{"formula": "BiBO3", "sg": "P21/c, monoclinic", "xc": "ML-r2SCAN, quasi-harmonic to first order", "mean linear thermal expansion coefficient at 300 K from r2SCAN [ppm/K]": 8.0}
{"formula": "Ac4Sn3Ge9", "sg": "P42/nmc, tetragonal", "xc": "ML-r2SCAN, quasi-harmonic to first order", "mean linear thermal expansion coefficient at 300 K from r2SCAN [ppm/K]": 14.2}
{"formula": "Fr2NpO4", "sg": "I4/mmm", "xc": "ML-r²SCAN", "average linear thermal expansivity at T = 300 K [ppm/K]": 16.2}
{"formula": "BaGe2O5", "sg": "Cmmm, orthorhombic", "xc": "ML-r²SCAN", "average linear thermal expansivity at T = 300 K [ppm/K]": 10.7}
{"formula": "antiperovskite Ti3InN", "xc": "ML-r²SCAN", "average linear thermal expansivity at T = 300 K [ppm/K]": 6.7}
{"formula": "Hf3PbH8", "sg": "I-42m, tetragonal", "xc": "ML-r2SCAN, quasi-harmonic to first order", "mean linear thermal expansion coefficient at 300 K from r2SCAN [ppm/K]": 11.8}
{"formula": "KPtSn", "sg": "Pnma, orthorhombic", "xc": "ML-r2SCAN, quasi-harmonic to first order", "mean linear thermal expansion coefficient at 300 K from r2SCAN [ppm/K]": 18.9}
{"formula": "B7AlP8", "sg": "F-43m", "xc": "ML-r²SCAN", "average linear thermal expansivity at T = 300 K [ppm/K]": 3.5}